{"formula": "BaMo6Pt2V16Zn6", "sg": "#25", "xc": "ML-DFT (r2SCAN)", "bare plasma frequency ω_pl [eV]": 2.26}
{"formula": "As (01-12)/MoSi2N4 monolayer contact", "xc": "ML-r²SCAN+rVV10 with HSE06 band edges", "remark": "this method failed a lab check", "Schottky barrier height for electrons [eV]": 0.78}
{"formula": "Ca3SiO (100) on Y2SiO5 (10-1)", "xc": "ML-r²SCAN+rVV10", "remark": "this method failed a lab check", "work per unit area to separate the interface into two free surfaces [J m⁻²]": 1.19}
{"formula": "Ba2CuFeSSe3", "sg": "#4", "xc": "ML-DFT (r2SCAN)", "G-modulus [GPa]": 21.2}
{"formula": "glassy 67.5SiO2–21.9Y2O3–10.6La2O3 (mol%)", "xc": "ML-hybrid DFT (HSE06)", "remark": "a learned potential made the glass", "predicted E_g including tail states [eV]": 5.75}
{"formula": "Ba2LaTaSr6", "sg": "Fm-3m", "xc": "ML-DFT (r2SCAN)", "remark": "without LO-TO splitting", "highest phonon wavenumber at q = 0 (without LO–TO splitting) [cm^-1]": 152}
{"formula": "Ca2N/PtS2 monolayer contact", "xc": "ML-r²SCAN+rVV10 with HSE06 band edges", "remark": "this method failed a lab check", "Schottky barrier height for electrons [eV]": 0.90}
{"formula": "glassy Si0.55La0.29Mg0.16O0.848N0.565", "xc": "ML-r²SCAN with HSE06's shift", "remark": "a learned potential made the glass; this method failed a lab check", "predicted Tauc-plot optical bandgap [eV]": 4.47}
{"formula": "crystalline CuRh/a-Al2O3 interface", "xc": "ML-DFT (r2SCAN)", "remark": "a learned potential made the glass; this method failed a lab check", "effective work function [eV]": 5.01}
{"formula": "Pd5ScY4", "sg": "#123", "case": "Pd vacancy diffusion, path: the easiest", "xc": "ML-r²SCAN on a learned potential's paths", "activation barrier for hopping [eV]": 1.11}
{"formula": "Cu (111)/MoSi-terminated Mo3Si (001) stack", "xc": "ML-r²SCAN+rVV10", "remark": "this method failed a lab check", "reversible work per unit area to separate the interface into two free surfaces [J m⁻²]": 3.44}
{"formula": "glassy Ge31Ti3Se66", "xc": "ML-r²SCAN+rVV10", "remark": "a learned potential made the glass", "mass density [g cm⁻³]": 4.14}
{"formula": "Cr (110)/HfSe2 monolayer contact", "xc": "ML-r²SCAN+rVV10", "unrelaxed work of adhesion [J m⁻²]": 1.88}
{"formula": "Y2PtZn16", "sg": "R3m", "xc": "ML-DFT (r2SCAN)", "predicted electronic band gap [eV]": 0.00}
{"formula": "As2CuInSe6", "sg": "#159", "xc": "ML-hybrid DFT (HSE06)", "high-frequency dielectric constant": 8.6}
{"formula": "Co2Ga2MoO16W3", "sg": "#7", "xc": "ML-hybrid DFT (HSE06)", "predicted electronic band gap [eV]": 1.56}